In place of calculations or measurements, all entries below give a machine-learned model's estimate of what the named method would yield. Some random noise has been added.

Turning to the silver interstitial at an interface site in the Nb₃Rh/Si(110) stack (remark: an idealized interface), the estimated r2SCAN segregation energy (dopant energy at the best interface site minus that inside the semiconductor) amounts to -2.16 eV.
Estimated r2SCAN predicts the energy of segregation (dopant at the optimal interface site minus dopant in the semiconductor) for an extra niobium atom between lattice sites at the boundary between Si(110) and a film of Cr₃Si (remark: an idealized interface) to be -2.18 eV.
What does estimated HSE06 give for the total cluster binding energy of a vacancy whose nearest neighbours include three N in Ge (remark: all defects neutral)? 4.9 eV.
In the estimated HSE06 description of a pair made of substitutional oxygen and substitutional hafnium in Si, the complex binding energy (positive means attraction) for neutral defects is 2.7 eV.
